Surrogate-model predictions for known or invented materials (not first-principles results).

With ML-DFT (r2SCAN), we obtain for Zn4Ni3Ru5Rh2 (No. 156) a transport spin polarization of 7 %.
Calculations on Sr2MnGaTe5 (No. 36) with ML-r2SCAN+rVV10 yield a transport spin polarization of 93 %.
Calculations on ScNi3Ga2 (P6/mmm) with ML-DFT (r2SCAN) yield a transport spin polarization of 6 %.
With ML-DFT (r2SCAN), we obtain for ordered Sr0.5Ca0.5Cu4F12 (No. 204) a transport spin polarization of 37 %.
Calculations on TaMn2Sb3PdPb4 (No. 216) with ML-DFT (r2SCAN) yield a transport spin polarization of 22 %.
With ML-r2SCAN+rVV10, we obtain for OGdZnTe3 (No. 11) a transport spin polarization of -9 %.
With ML-DFT (r2SCAN), we obtain for Fe5Cr3 (No. 65) a transport spin polarization of 14 %.
With ML-DFT (r2SCAN), we obtain for CuRhSe2 (No. 129) a transport spin polarization of 18 %.
Calculations on Co2Al (No. 187) with ML-DFT (r2SCAN) yield a transport spin polarization of 74 %.
With ML-DFT (r2SCAN), we obtain for Y2Cu2Al (No. 71) a transport spin polarization of 1 %.
Calculations on Mn8Co9Ni9Ge12Rh (P4/mmm) with ML-DFT (r2SCAN) yield a transport spin polarization of 66 %.
Calculations on V17Fe3Si12 (No. 38) with ML-DFT (r2SCAN) yield a transport spin polarization of -7 %.